Neural-network predictions for real and hypothetical materials:

Q: What does ML-r2SCAN+rVV10 give for GeAt2 (P-3m1)?
A: The predicted Eg is 1.53 eV.

Task: estimate the ML-DFT (r2SCAN) result for CoSeF6 (R-3).
Answer: predicted Eg 1.88 eV

Q: What does ML-DFT (r2SCAN) give for YbPdB4 (Pbam)?
A: The predicted Eg is 0.00 eV.

Q: What does ML-DFT (r2SCAN) give for Tl2BaCr2O8 (I41/amd)?
A: The predicted Eg is 2.62 eV.

Q: What does ML-DFT (r2SCAN) give for Ra8ZrPt7O24 (I4mm)?
A: The predicted Eg is 1.12 eV.

Task: estimate the ML-DFT (r2SCAN) result for GaTiO(PO4) (P-1).
Answer: predicted Eg 1.25 eV

Task: estimate the ML-DFT (r2SCAN) result for Zr3Al3NiPd4 (P3).
Answer: predicted Eg 0.00 eV

Q: What does ML-r2SCAN+rVV10 give for Y4ZrN4F2 (P-3m1)?
A: The predicted Eg is 0.00 eV.